crystalline Ru3Hf on amorphous ZrO2 was studied in ML-r²SCAN (remark: a learned potential made the glass; this method failed a lab check), where its effective work function equals 4.08 eV. Within ML-r²SCAN, Tc3Rh on amorphous Al2O3 (remark: a learned potential made the glass; this method failed a lab check) is found to have an effective work function of 4.39 eV. Ru3Pt on a-ZrO2 was studied in ML-r²SCAN (remark: a learned potential made the glass; this method failed a lab check), where its effective work function equals 4.65 eV. Within ML-r²SCAN, crystalline MoCuN2 on a-HfO2, with 4.5 O/nm² at the interface (remark: a learned potential made the glass; this method failed a lab check) is found to have an effective work function of 5.16 eV. Within ML-r²SCAN, V3Mo on a-HfO2 (remark: a learned potential made the glass; this method failed a lab check) is found to have an effective work function of 3.78 eV. Within ML-r²SCAN, crystalline Zr3ScN4 on a-ZrO2 (remark: a learned potential made the glass; this method failed a lab check) is found to have an effective work function of 3.44 eV. LaSn on a-HfO2, with 7 O/nm² at the interface was studied in ML-r²SCAN (remark: a learned potential made the glass; this method failed a lab check), where its effective work function equals 3.62 eV. Within ML-r²SCAN, largely disordered Tl on amorphous Al2O3 (remark: a learned potential made the glass; this method failed a lab check) is found to have an effective work function of 3.75 eV.